Q: What does ML-r2SCAN+rVV10 shifted to the HSE06 gap give for C16H16Pb2OSe [P-1]?
A: The efficiency of an ideal solar cell 0.5 μm thick by direct absorption is 3 %.

Q: What does ML-r2SCAN+rVV10 shifted to the HSE06 gap give for UReO6 [P212121]?
A: The efficiency of an ideal solar cell 0.5 μm thick by direct absorption is 12 %.

Task: estimate the ML-r2SCAN+rVV10 shifted to the HSE06 gap result for FrLiS [P4/nmm].
Answer: efficiency of an ideal solar cell 0.5 μm thick by direct absorption 1 %

Task: estimate the ML-r2SCAN shifted to the HSE06 gap result for Na5Ca2Ag2IO10 [P2_1].
Answer: efficiency of an ideal solar cell 0.5 μm thick by direct absorption 17 %